Rough figures, taken from calculations and perturbed at random.

Modelling a Σ27(115) rhodium grain boundary with hydrogen segregated to interstitial position 2 and phosphorus to the tight substitutional position with approximate r2SCAN (Ansatz, on a learned potential's structure, mesh ang: 32), one finds that the segregation energy per defect is about -0.9 eV.
The approximate HSE functional places the E_bind (> 0 is attractive) for neutral defects for a Zr(Al)-Si(Al) pair in alpha-aluminum(III) oxide (R3̄c, No. 167) at about 2.7 eV.
In this work, the E_bind (> 0 is attractive) for (Zn(Ga)–Va(Ga))[0] from Zn(Ga)[0] + Va(Ga)[0] for Zn on Ga's site next to a vacancy of Ga in InGaZnO4 (P2/m, an ordered alloy) (remark: the host may rearrange around Zn_Ga–v_Ga(0); the host may rearrange around v_Ga(0); v_Ga can rearrange into a lower defect) at the approximate r²SCAN level is about 1.0 eV.
Within the approximate r2SCAN (Ansatz, unrelaxed) approximation, the impurity segregation energy from the bulk for the In-doped a-Ti₀.₅₀Si₀.₅₀/Si contact (wide sample 10, dopant on Si site 10 in the film, next to 4 Ti + 3 Si) takes the value about -1.40 eV.
For Pnma Sb2S3(100) on Pnma YScO3(001), the approximate r2SCAN+rVV10 ideal work of separation is 1.00 J m⁻².
The approximate PBE0 ε(-/0) − Ev for a N(O)-Mg(Zn) pair in indium gallium zinc oxide (InGaZnO₄) (P2/m, No. 10, modeled as an ordered alloy) is about 1.99 eV.
In the approximate HSE description of a Zr(Si)-C(O) pair in alpha-quartz silicon(IV) oxide (remark: C_O–Zr_Si(+2) may not be converged), the E_bind (> 0 is attractive) for (C(O)–Zr(Si))[2+] from C(O)[2+] + Zr(Si)[0] is about 1.45 eV.
When a La(Hf)-F(O) pair in monoclinic hafnium(IV) oxide (P2₁/c, No. 14) is treated with approximate r²SCAN, the lowest energy found relative to the nearest-neighbour configuration for defects 3.92 Å apart in charge state 0 is about 0.26 eV.
We consider a S(N)-O(N) pair in boron nitride (BN) (F4̄3m, No. 216), for which the approximate HSE E_bind (> 0 is attractive) for Fermi level at the conduction band minimum is 1.2 eV.
The rigid work of separation obtained with approximate r²SCAN for crystalline Ta3NbC4 on amorphous HfO2 with 7 O/nm² between them (remark: a learned potential made the glass) is about 2.65 J m⁻².
The approximate r2SCAN+rVV10 with HSE06 band edges prediction for the conduction-band edge of LuNbO₄ above that of SrCaSi of C2/c LuNbO₄(110) on Pnma SrCaSi(101) is about 0.20 eV.
